Estimates from a network trained on simulations for known or invented materials.

Calculations on a substitutional fluorine impurity at the selenium site (F$_\text{Se}$) in cubic PRhSe (space group P2$_{1}$3) with ML-HSE06 hybrid DFT (remark: further charges may be stable) yield a transition level above valence band (+1/0) of 1.54 eV.